A machine-learned model estimated all of the following values to approximate the stated functional; they are not calculations or measurements. Some random noise has been added.

In the estimated HSE06 description of the Ag-Ga pair (Ag_i–Ga_Sn) in cassiterite (O2Sn), the binding energy (positive if they attract) (between neutral defects) is about 3.1 eV.
The pair binding energy for neutral defects (positive if bound) for the Clᵢ–Zrᵢ complex in ceria (CeO₂), according to estimated HSE06, is 2.6 eV.
The estimated HSE06 prediction for the binding energy of the complex (positive if bound) for neutral pair from neutral constituents of the H<sub>i</sub>–Mn<sub>i</sub> pair in boron nitride (No. 216) is about 2.35 eV.
Estimated HSE06 predicts the pairing energy (neutral defects, positive means attraction) for the Nb–N complex (Nbᵢ–Nᵢ) in ceria (CeO₂) to be about 2.45 eV.
The estimated HSE06 result for the pairing energy for neutral pair from neutral constituents (positive if bound) of interstitial Al next to interstitial Cr in zinc-blende AlAs (F-43m) is 1.01 eV.
Turning to a complex of interstitial Al and interstitial W (Al_i–W_i) in CuAu-I ordered In0.5Ga0.5As (P-4m2, No. 115, ordered alloy), the estimated HSE06 complex binding energy (positive = bound) for neutral defects amounts to 1.17 eV.
The value we adopt for the estimated HSE06 E_bind (positive if bound) for neutral pair from neutral constituents of Li on Hf's site next to interstitial N in monoclinic HfO2 (P21/c) is 3.20 eV.
Estimated HSE06 predicts the association energy (neutral pair from neutral constituents, positive if bound) for La on Ga's site next to Pd on Ga's site in β-Ga2O3 (C2/m) to be 0.8 eV.
The estimated HSE06 functional places the binding energy (positive if they attract) (between neutral defects) for the S–O complex (S_N–Oᵢ) in β-N₄Si₃ at 3.6 eV.
If you need the pairing energy (neutral pair from neutral constituents, isolated defects minus complex) for the complex formed by a Fe interstitial and O-site P in N2OSi2 (Cmc2_1), estimated HSE06 gives about 4.8 eV.
